Predictions of a model fitted to DFT for real and hypothetical materials (not calculations)

When triclinic Cs3Na3Cr3Te2O18 (space group P-1) is calculated with ML-r2SCAN, the estimated E_g is 3.07 eV. When orthorhombic VWCoIr (space group Pmmm) is calculated with ML-r2SCAN, the estimated E_g is 0.00 eV.